ML estimates for materials that may not exist.

When Hf4MgC2Sb [#6] is calculated with ML-r2SCAN, the plasma frequency is 3.5 eV. When a native fluorine interstitial (F_i) in Ba2NF [#227] (at the allowed chemical potentials that minimize its formation energy) is calculated with ML-r2SCAN with HSE06 band edges (remark: further charges may be stable), the formation energy with Fermi level in mid gap is 0.3 eV. When a nickel interstitial (Ni_i) in Sc2TeS2 [#71] is calculated with an ML model of the study of a defect (r2SCAN+rVV10, against HSE06's band edges) (remark: further charges may be stable), the defect's formation energy in mid-gap, under the growth that favours it is 0.6 eV. When MoScV2O6 [#146] is calculated with ML-r2SCAN+U, the mean electron effective mass is 11 m_e.